Wherever a method is named below, the value is a machine-learned estimate of what it would give, not a calculation or measurement. Some random noise has been added.

Our surrogate DFT-HSE06 estimate of the binding energy Eb (positive means attraction) for neutral pair from neutral constituents for the P-F pair (PO–FO) in anatase (TiO2) is 2.05 eV.
Surrogate DFT-HSE06 | a single P4V defect in Si after capturing the Na_i defect | neutral-interstitial binding energy | about 3.2 eV
For Co (0001) on fluorite-structured CaF<sub>2</sub> (111) with Cl at 2.6 atoms per nm² between them (remark: this method failed a lab check: a work of adhesion's change between two substrates), the surrogate r2SCAN+rVV10 relaxed separation energy per unit area is 0.3 J m⁻².
Method: surrogate r2SCAN+rVV10; property: relaxed separation energy per unit area; structure: the TiN (001)/TiO2-terminated cubic perovskite-structured SrTiO<sub>3</sub> (001) interface with 7.9 atoms/nm² of F (remark: this method failed a lab check: a work of adhesion's change between two substrates); value: 1.1 J m⁻².
Entry for a pair made of tellurium at the fluorine position and magnesium at the calcium position in cubic CaF2 (Fm-3m): surrogate DFT-HSE06 binding energy (energy cost of separating the pair) for neutral defects = about 1.4 eV.
